Surrogate-model predictions

We ran ML-DFT (r2SCAN) on Cr(i) diffusion in wurtzite beryllium oxide (q = 0) and found that its migration barrier is 1.21 eV. When Br(i) diffusion in rhombohedral lithium tantalate (q = +1) is calculated with surrogate hybrid DFT (HSE06), the migration barrier is 1.14 eV. When Cu migration by the interstitial mechanism in HfSiO4 in I41/amd (zircon-type, charge 0) is calculated with surrogate DFT (r2SCAN), the migration barrier is 0.15 eV. We ran ML-hybrid DFT (HSE06) on Co migration by the interstitial mechanism in BN in F-43m (zinc-blende, charge +1) and found that its migration barrier is 1.36 eV. We ran ML-estimated DFT (r2SCAN) on Sb(i) diffusion in tetragonal zirconia (q = -1) and found that its migration barrier is 0.98 eV. We ran ML-estimated DFT (r2SCAN) on the W–vacancy pair moving on the Si sublattice in fluorite-type cobalt disilicide and found that its migration barrier is 2.32 eV. We ran ML-predicted DFT (r2SCAN) on interstitial vanadium diffusion in 4H-silicon carbide (q = +2) and found that its migration barrier is 3.07 eV. When the N–vacancy pair moving on the O sublattice in polar orthorhombic hafnium oxide (q = +1) is calculated with estimated DFT (r2SCAN), the migration barrier is 1.25 eV.